IrSi(011) covered by Re(0001) was studied in ML-r²SCAN+rVV10 (remark: this method failed a lab check), where its work of separation equals 4.16 J/m².
Within ML-r²SCAN+rVV10, C49-structured TiSi2(010) covered by V(110) (remark: this method failed a lab check) is found to have a work of separation of 4.50 J/m².
NaCl(110) covered by Ce(111) was studied in ML-r²SCAN+rVV10 (remark: this method failed a lab check), where its work of separation equals 0.61 J/m².
MgAl2O4(001) covered by Au(001) was studied in ML-r²SCAN+rVV10 (remark: this method failed a lab check), where its work of separation equals 0.72 J/m².
IrO2(101) covered by Pb(001) was studied in ML-r²SCAN+rVV10 (remark: this method failed a lab check), where its work of separation equals 1.62 J/m².
corundum-structured Ga2O3(0001) covered by K(110) was studied in ML-r²SCAN+rVV10 (remark: this method failed a lab check), where its work of separation equals 1.22 J/m².
Within ML-r²SCAN+rVV10, Al-ended V2AlC(0001) covered by AgMg(110) (remark: this method failed a lab check) is found to have a work of separation of 2.23 J/m².
CuZn(110) on V2C(110) (ζ-Fe2N structure) was studied in ML-r²SCAN+rVV10 (remark: this method failed a lab check), where its work of separation equals 3.39 J/m².
Within ML-r²SCAN+rVV10, VSi2(11−21) covered by Sn(100) (remark: this method failed a lab check) is found to have a work of separation of 1.61 J/m².
tetragonal zirconia-structured ZrO2(001) covered by Pt3Sn(111) was studied in ML-r²SCAN+rVV10 (remark: this method failed a lab check), where its work of separation equals 0.89 J/m².
Cu3Au(111) on SrVO3(110) (cubic perovskite structure) was studied in ML-r²SCAN+rVV10 (remark: this method failed a lab check), where its work of separation equals 0.93 J/m².
TaN-ended ε-TaN-structured TaN(0001) covered by K(110) was studied in ML-r²SCAN+rVV10 (remark: this method failed a lab check), where its work of separation equals 1.45 J/m².
Within ML-r²SCAN+rVV10, Mo2N(001) covered by Al(111) (remark: this method failed a lab check) is found to have a work of separation of 2.82 J/m².
Within ML-r²SCAN+rVV10, Ta3N5(011) covered by Bi(0001) (remark: this method failed a lab check) is found to have a work of separation of 0.45 J/m².
HfSiO4(101) covered by Cu3Au(111) was studied in ML-r²SCAN+rVV10 (remark: this method failed a lab check), where its work of separation equals 1.07 J/m².
CoAl(110) on Ti2N(111) (anti-rutile structure) was studied in ML-r²SCAN+rVV10 (remark: this method failed a lab check), where its work of separation equals 3.11 J/m².
Within ML-r²SCAN+rVV10, Sc(0001) on Mg2SiO4(100) (olivine structure) (remark: this method failed a lab check) is found to have a work of separation of 1.48 J/m².
Within ML-r²SCAN+rVV10, 4H-structured SiC(10−10) covered by Ni(111) (remark: this method failed a lab check) is found to have a work of separation of 3.49 J/m².
KCl(110) covered by Pd(111) was studied in ML-r²SCAN+rVV10 (remark: this method failed a lab check), where its work of separation equals 0.61 J/m².
YF3(111) covered by Be(0001) was studied in ML-r²SCAN+rVV10 (remark: this method failed a lab check), where its work of separation equals 0.51 J/m².
Within ML-r²SCAN+rVV10, ScPO4(100) covered by CuZn(110) (remark: this method failed a lab check) is found to have a work of separation of 0.55 J/m².
Fe(110) on V-ended V2AlC(0001) (211 MAX structure) was studied in ML-r²SCAN+rVV10 (remark: this method failed a lab check), where its work of separation equals 5.27 J/m².
VN(001) covered by TiN(001) was studied in ML-r²SCAN+rVV10 (remark: this method failed a lab check), where its work of separation equals 1.30 J/m².
Within ML-r²SCAN+rVV10, Zn(0001) on Ti2N(111) (anti-rutile structure) (remark: this method failed a lab check) is found to have a work of separation of 2.08 J/m².